Surrogate-model predictions for possibly hypothetical materials (not first-principles results):

Crystal	Space group	System	Method	Remark	Ionisation energy [eV]
monoclinic TeSiSe$_3$(100) surface	#14	-	ML-r2SCAN+D4	-	5.53
orthorhombic Na$_6$OS$_2$(131) surface	#64	-	ML-r²SCAN	-	3.09
orthorhombic LaHf$_5$Ti$_5$BO$_{24}$(100) surface	#44	-	ML-r2SCAN+rVV10	-	6.86
CsAgI2	I4/mcm	(001) surface	ML-r²SCAN	-	5.25
orthorhombic In$_2$Po$_2$Se(001) surface	#62	-	ML-r2SCAN+rVV10	-	5.36
KNbV2O8	P2221	(101) surface	ML-r2SCAN+rVV10	-	7.13
monoclinic CuBTeSe(201) surface	#9	-	ML-r2SCAN+rVV10	-	4.97
Y4Ge3Te12	I-43d	(110) surface	ML-r²SCAN	-	5.34
Ba16Mo12Se21S7	P-1	(21-4) surface	ML-r2SCAN+rVV10	-	3.53
triclinic CrSbO$_2$F$_6$(001) surface	#2	-	ML-r2SCAN+U	-	9.08
Ga2InAsSe3	Cm	(100) surface	ML-r²SCAN	-	5.73
monoclinic HfGeTa$_4$O$_8$N$_4$(130) surface	#12	-	ML-r²SCAN	-	6.27
AgSbF4	I41md	(112) surface	ML-r²SCAN	-	6.55
rhombohedral Ac$_2$MgSiO$_6$(10$\bar{1}$1) surface	#155	-	ML-r²SCAN	-	4.88
orthorhombic AgErMgSe$_3$(010) surface	#63	-	ML-r²SCAN	4f levels left out	5.25
hexagonal SrAgP(10$\bar{1}$2) surface	#194	-	ML-r²SCAN	-	3.23
orthorhombic Ag$_{48}$PbS$_{23}$(031) surface	#38	-	ML-r²SCAN	-	5.39
Li4MgZn3N4	P-43m	(110) surface	ML-r²SCAN	-	3.73
rhombohedral LiTaF$_6$(11$\bar{2}$0) surface	#148	-	ML-r²SCAN	-	10.27
monoclinic VTe$_2$I$_2$(001) surface	#12	-	ML-r2SCAN+D4	-	5.35
Rb7NaAl8Te16	C2	(10-1) surface	ML-r²SCAN	-	4.53
tetragonal In$_2$SiTe(211) surface	#122	-	ML-r²SCAN	-	4.91
orthorhombic Cs$_3$I$_2$Br(010) surface	#71	-	ML-r2SCAN+rVV10	-	5.61
orthorhombic Sr$_2$FeCrO$_5$(233) surface	#46	-	ML-r2SCAN+U	-	4.04